Properties predicted by machine learning (not calculations)

Calculations on NiV2O6 (P21/c) with ML-r2SCAN meta-GGA yield a C66 of 64.1 GPa.